Values estimated by a neural network (not simulated directly).

Calculations on Ag5(AsO4)Se (space group P4/nmm) with ML-hybrid DFT (HSE06) yield a R (below Eg) of 0.167.
With ML-r²SCAN+U, we obtain for Cu3(AsO4)2 (space group P21/c, monoclinic) a TD of 449 K.
Calculations on CaZnTeS (space group R3m, rhombohedral) with ML-hybrid DFT (HSE06) yield a predicted Eg^SOC of 2.46 eV.
Calculations on KPuF4 (space group P-1) with ML-DFT (r2SCAN) yield a formation energy with SOC of -3.73 eV atom⁻¹.